# ML estimates

[ML-r²SCAN, quasi-harmonic to first order] Tl2SiF6 (R-3m, no. 166): mean linear thermal expansion coefficient at 300 K from r2SCAN = 29.0 ppm/K
[ML-r²SCAN, quasi-harmonic to first order] CaNb2In2Pd12Rh3 (P4/mmm, no. 123): mean linear thermal expansion coefficient at 300 K from r2SCAN = 11.2 ppm/K
[ML-r²SCAN, quasi-harmonic to first order] TaCrGe2 (P21, no. 4): mean linear thermal expansion coefficient at 300 K from r2SCAN = 11.3 ppm/K
[ML-r²SCAN] SrZnSi2P4 (I-4): αV/3 at 300 K = 9.0 ppm/K
[ML-r²SCAN] CaAlON (P-1): αV/3 at 300 K = 7.8 ppm/K
[ML-r²SCAN] NbPdZn2 (P4/mmm): αV/3 at 300 K = 11.9 ppm/K
[ML-r²SCAN] CaHf15MgGe16B2 (I4mm, no. 107): αV/3 at 300 K = 9.5 ppm/K
[ML-r²SCAN] CuGe2 (I4/mmm): αV/3 at 300 K = 22.1 ppm/K
[ML-r²SCAN, quasi-harmonic to first order] Ti3Ni2Ge3 (Cmcm): mean linear thermal expansion coefficient at 300 K from r2SCAN = 10.4 ppm/K
[ML-r²SCAN, quasi-harmonic to first order] In2Dy5N4 (P-3m1, no. 164): mean linear thermal expansion coefficient at 300 K from r2SCAN = 9.6 ppm/K
[ML-r²SCAN+U] LaSbRuSe3O3 (P312, no. 149): αV/3 at 300 K = 7.6 ppm/K
[ML-r²SCAN] Ag3Sn2S3P6 (I-43m, no. 217): αV/3 at 300 K = 10.8 ppm/K
[ML-r²SCAN, quasi-harmonic to first order] Ti2Zn3Ge3 (Pmmm, no. 47): mean linear thermal expansion coefficient at 300 K from r2SCAN = 15.6 ppm/K
[ML-r²SCAN, quasi-harmonic to first order] Ti5InSb2 (I4/mcm): mean linear thermal expansion coefficient at 300 K from r2SCAN = 10.0 ppm/K
[ML-r²SCAN, quasi-harmonic to first order] SrGe4 (P-3m1, no. 164): mean linear thermal expansion coefficient at 300 K from r2SCAN = 13.0 ppm/K
[ML-r²SCAN, quasi-harmonic to first order] TmBe13 (Fm-3c, no. 226): mean linear thermal expansion coefficient at 300 K from r2SCAN = 9.8 ppm/K